P-3m1 MgBr2(0001) on Im-3 IrSb3(110); ML-r2SCAN+rVV10 (remark: this method failed a lab check); ideal work of separation (W_sep): 0.17 J/m²